Estimates for ideal, clean interfaces

compound, method, remark, result
Cu3Au(111) on HfSi(111) (FeB structure), estimated r2SCAN+rVV10, "this method has passed no lab check, and failed one on pairs that react", ideal work of separation (W_sep) 2.8 J m-2
orthorhombic Ge₂ON₂ (010) covered by α-V₃S (101), estimated r2SCAN+rVV10, this method failed a lab check: work of separation, separation work 3.5 J m-2